Task: estimate the ML-r²SCAN on a learned potential's paths result for interstitial F (F_i) diffusion in tetragonal F2 Zn1 (P4_2/mnm) (ion charge: -1, path: the easiest).
Answer: migration energy 0.0 eV

Task: estimate the ML-HSE06 + spin-orbit coupling result for Si0.0625Ge0.84375Sn0.09375/Sn on Ge(001) (remark: this method failed a lab check).
Answer: CBO (Sn − Si0.0625Ge0.84375Sn0.09375) 0.0 eV

Q: What does ML-HSE06 + spin-orbit coupling give for In0.1875Al0.4375Ga0.375As/AlxGa1−xAs (x = 0.0625) (substrate: GaP(001)) (remark: this method failed a lab check)?
A: The VBO (In0.1875Al0.4375Ga0.375As − Al0.0625Ga0.9375As) is -0.1 eV.

Task: estimate the ML-r²SCAN with HSE06 band edges result for the YIr2–diamond(110) interface (remark: this method failed a lab check).
Answer: electron Schottky barrier 4.1 eV

Task: estimate the ML-DFT-r2SCAN result for tetragonal Ga1 Sc3 Zn2 (P4/mmm).
Answer: Drude plasma energy ħΩ_p 3.6 eV

Q: What does ML-r²SCAN+rVV10 with HSE06 band edges give for Sc2Si2O7(110) with a NiAl(110) overlayer?
A: The electron Schottky barrier is 1.8 eV.

Q: What does ML-r²SCAN+rVV10 give for amorphous Zr–Ga–Te (44 at.% Zr, 33 at.% Ga and 23 at.% Te) (remark: a learned potential made the glass)?
A: The formation energy E_f is -0.5 eV per atom.

Task: estimate the ML-DFT-r2SCAN result for hexagonal Ag1 Au6 Zn2 (P-62m).
Answer: rigidity modulus 22 GPa

Q: What does ML-r²SCAN+rVV10 give for tetragonal Al6 Nb1 Zr1 (P4/mmm)?
A: The Drude plasma energy ħΩ_p is 2.9 eV.

Task: estimate the ML-r²SCAN+rVV10 with HSE06 band edges result for a Te interstitial (Te_i) in cubic Be4 Se3 Te1 (P-43m) (remark: further charges may be stable).
Answer: (0/+) level relative to the valence band maximum 0.7 eV

Task: estimate the ML-r²SCAN+rVV10 result for triclinic C18H13AuFP (P-1).
Answer: electron effective mass m* 4 m_0

Task: estimate the ML-DFT-r2SCAN result for NiZn2 (Cmmm).
Answer: bulk modulus K 142 GPa